Learned estimates of DFT results for materials that may not exist.

[ML-r2SCAN meta-GGA] Zr2Co3Pt (P63/mmc): ρ·λ = 20 ×10⁻¹⁶ Ω m²
[ML-r2SCAN meta-GGA] Zr3Mg2Pt3 (Immm, #71): ρ·λ = 15 ×10⁻¹⁶ Ω m²
[ML-r2SCAN meta-GGA] Sc2LaTe (Cmcm, #63): ρ·λ = 28 ×10⁻¹⁶ Ω m²
[ML-r2SCAN meta-GGA] Ti2AgPt (Fm-3m, #225): ρ·λ = 11 ×10⁻¹⁶ Ω m²
[ML-r2SCAN meta-GGA] Ti3InZrN (P-3m1, #164): ρ·λ = 25 ×10⁻¹⁶ Ω m²
[ML-r2SCAN meta-GGA] Zr3NiAu2ZnAl2 (Amm2, #38): ρ·λ = 22 ×10⁻¹⁶ Ω m²
[ML-r2SCAN meta-GGA] Sr2Y5Ag5 (Pmmm, #47): ρ·λ = 22 ×10⁻¹⁶ Ω m²
[ML-r2SCAN meta-GGA] Y5Mg6Sc2Fe6Pt4 (P-1, #2): ρ·λ = 28 ×10⁻¹⁶ Ω m²
[ML-r2SCAN meta-GGA] La2Pd4AsP3 (P-4m2): ρ·λ = 21 ×10⁻¹⁶ Ω m²
[ML-r2SCAN meta-GGA] Sr2Ge4GaSb3 (P-4m2): ρ·λ = 23 ×10⁻¹⁶ Ω m²
[ML-r2SCAN meta-GGA] Cu5Zn7Ga (Imm2, #44): ρ·λ = 16 ×10⁻¹⁶ Ω m²
[ML-r2SCAN meta-GGA] V5Cr4Ru (P4/mmm, #123): ρ·λ = 10 ×10⁻¹⁶ Ω m²
[ML-r2SCAN meta-GGA] Ca3Sc4Zn2Ge14 (R-3m, #166): ρ·λ = 31 ×10⁻¹⁶ Ω m²
[ML-r2SCAN meta-GGA] Nb4Fe2N (Fd-3m): ρ·λ = 33 ×10⁻¹⁶ Ω m²
[ML-r2SCAN meta-GGA] PtMg2Sr3 (Cmmm): ρ·λ = 20 ×10⁻¹⁶ Ω m²
[ML-r2SCAN meta-GGA] Ti3FeMn4 (P4/mmm, #123): ρ·λ = 12 ×10⁻¹⁶ Ω m²
[ML-r2SCAN meta-GGA] Ca3Ni4Ag (R-3m, #166): ρ·λ = 18 ×10⁻¹⁶ Ω m²
[ML-r2SCAN meta-GGA] MnRh4Sc3 (Pmmm, #47): ρ·λ = 23 ×10⁻¹⁶ Ω m²
[ML-r2SCAN+rVV10] LaAu2Bi2 (P21/m, #11): ρ·λ = 34 ×10⁻¹⁶ Ω m²
[ML-r2SCAN meta-GGA] Ca2MgAg (Cmcm, #63): ρ·λ = 14 ×10⁻¹⁶ Ω m²
[ML-r2SCAN meta-GGA] LaSc2HgRh4 (R-3m, #166): ρ·λ = 20 ×10⁻¹⁶ Ω m²
[ML-r2SCAN meta-GGA] Sc2C2Se (C2/c, #15): ρ·λ = 42 ×10⁻¹⁶ Ω m²
[ML-r2SCAN meta-GGA] Y3Fe2Ir (P4/mmm, #123): ρ·λ = 18 ×10⁻¹⁶ Ω m²
[ML-r2SCAN meta-GGA] Mg4Pd2Sb5 (P2/m, #10): ρ·λ = 17 ×10⁻¹⁶ Ω m²